amorphous Si71Pb29 oxide
functional: ML-r2SCAN+rVV10
remark: a learned potential made the glass
Young's modulus: 47.3 GPa

monoclinic AuNiRb2O4 [Cm, monoclinic]
functional: ML-r2SCAN+U
remark: without LO-TO splitting
top optical phonon: 704 cm⁻¹

orthorhombic MnZr4N2 (010) [Cmcm, orthorhombic]
functional: ML-r2SCAN
work function: 3.39 eV

Y6ZnMn2S3 [C2/m]
functional: ML-r2SCAN
estimated band gap: 0.00 eV

film of trigonal La2O3(01-11) on cubic La2O3(110)
functional: ML-r2SCAN+rVV10 with HSE06 band edges
valence offset (film less substrate): 0.06 eV

Sr3Tm2MoO9 [C2/m]
functional: ML-r2SCAN+U and PBEsol+U
static permittivity: 36.0

orthorhombic CaMgAs4 (001) [P2221, orthorhombic]
functional: ML-r2SCAN
ionization potential: 4.01 eV

monoclinic Hf2Te(001) on a tetragonal YSi2(101) substrate
functional: ML-r2SCAN+rVV10
remark: this method failed a lab check
work of separation: 1.36 J/m²

non-crystalline Si0.65La0.27Al0.08O1.82
functional: an ML model of a learned potential
density: 3.45 g/cm³

orthorhombic Cu2SrS2 [Pnma, orthorhombic], migration of the Cu vacancy, ion charge: 1, path: the easiest
functional: ML-HSE06 on a learned potential's paths
migration barrier: 0.55 eV

non-crystalline aluminum boron lanthanum oxynitride (B/(Al+B+La) = 0.32, La/(Al+B+La) = 0.32, N/(N+O) = 0.13)
functional: ML-r2SCAN+rVV10
remark: a learned potential made the glass
formation energy: -2.98 eV/atom

Ag(111)–ML ZrNCl interface
functional: ML-r2SCAN+rVV10
unrelaxed work of separation: 0.42 J/m²

monoclinic Mo9S26 [Cm, monoclinic]
functional: ML-r2SCAN+rVV10
shear modulus: 20.0 GPa

crystalline V3ScN4 on amorphous HfO2
functional: ML-r2SCAN
remark: a learned potential made the glass
unrelaxed work of separation: 1.77 J/m²

triclinic Au5Ga3In2Se10 [P-1, triclinic]
functional: ML-r2SCAN+rVV10
remark: without LO-TO splitting
top optical phonon: 282 cm⁻¹

Zr3Co–c-BN(001) interface
functional: ML-r2SCAN with HSE06 band edges
remark: this method failed a lab check
electron barrier: 3.43 eV